Estimated by a model fitted to DFT

| Compound | Theory | Remark | Work of separation [J/m2] |
|---|---|---|---|
| P63/mmc YCuO2(11-20) on P-42m AgIn5Se8(001) | ML-estimated r²SCAN+rVV10 | - | 0.73 |
| I41md NbAs(103) on a Pm-3m YPd3(100) substrate | ML-estimated r²SCAN+rVV10 | - | 2.71 |
| Fm-3m Cs2SnCl6(110) on a F-43m GaSb(110) substrate | ML-estimated r²SCAN+rVV10 | - | 0.22 |
| Fd-3m YRh2(100) on a P-6m2 MoC(10-11) substrate | ML-estimated r²SCAN+rVV10 | - | 3.58 |
| P4/mbm Mo3B2(201) on a Fd-3m Ca2Ta2O7(110) substrate | ML-estimated r²SCAN+rVV10 | this method failed a lab check: work of separation | 1.12 |
| Fm-3m Ag(100) on a Fm-3m HfB12(100) substrate | ML-estimated r²SCAN+rVV10 | - | 2.12 |
| thortveitite-structured Sc2Si2O7(110) covered by Be(0001) | ML-estimated r²SCAN+rVV10 | this method failed a lab check: a work of adhesion's change between two substrates | 0.78 |
| Fd-3m Co3O4(100) on a P4/nmm LiOH(001) substrate | ML-estimated r²SCAN+rVV10 | - | 0.99 |
| R3m GeTe(11-20) on C2/m AlNbO4(110) | ML-estimated r²SCAN+rVV10 | - | 0.5 |
| I4/mmm BaO2(001) on an Ibam SiS2(010) substrate | ML-estimated r²SCAN+rVV10 | - | 0.32 |
| Pm-3m YMg(110) on I41/amd Mo2N(001) | ML-estimated r²SCAN+rVV10 | - | 3.03 |
| Pm-3m Po(100) on a Cmcm Al2TiO5(011) substrate | ML-estimated r²SCAN+rVV10 | this method failed a lab check: work of separation | 0.3 |
| I4/m Ti4O5(101) on a Pnma SrZnO2(001) substrate | ML-estimated r²SCAN+rVV10 | this method failed a lab check: work of separation | 2.51 |
| Fm-3m Cu(111) on P42/n Ag4SiO4(101) | ML-estimated r²SCAN+rVV10 | this method failed a lab check: work of separation | 1.91 |
| P41212 TeO2(110) on a C2/c YNbO4(22-1) substrate | ML-estimated r²SCAN+rVV10 | - | 1.06 |
| Im-3m Ra(110) on a P63/mmc ZrNi3(10-11) substrate | ML-estimated r²SCAN+rVV10 | - | 2.08 |
| Fm-3m Th(100) on a Pbcn Mo2C(101) substrate | ML-estimated r²SCAN+rVV10 | - | 3.76 |
| P4/mbm Nb3B2(100) on I4/mmm WSi2(001) | ML-estimated r²SCAN+rVV10 | - | 4.74 |
| P63/mmc Cd(0001) on a Pmmn TaNi3(010) substrate | ML-estimated r²SCAN+rVV10 | - | 2.9 |
| P21 HfZrO4(001) [ferroelectric hafnia (100)] on a P63mc CdSe(11-20) substrate | ML-estimated r²SCAN+rVV10 | - | 0.83 |
| Fm-3m Rh(100) on R-3 BaSnF6(11-20) | ML-estimated r²SCAN+rVV10 | this method failed a lab check: work of separation | 0.45 |
| Fm-3m Yb(110) on an I41/amd YSi2(103) substrate | ML-estimated r²SCAN+rVV10 | - | 1.86 |
| P-6m2 WC(10-10) on a Pm-3m MgPd(110) substrate | ML-estimated r²SCAN+rVV10 | - | 3.03 |
| P21/m NbSe3(10-1) on a P-3m1 AgScSe2(0001) substrate | ML-estimated r²SCAN+rVV10 | this method failed a lab check: work of separation | 0.62 |